Machine-learning estimates, not calculations

* o-HfO2 (space group Pca2_1), defect pair of vanadium at an interstitial site and fluorine on the oxygen site: ML-HSE06 (remark: shallow levels aren't counted) acceptor ionization energy (0/−1) 5.16 eV